Approximate values from a learned model for materials that may not exist.

FeSn12 [Im-3, #204], (100) surface; ML-DFT (r2SCAN); E_vac − EF: 4.30 eV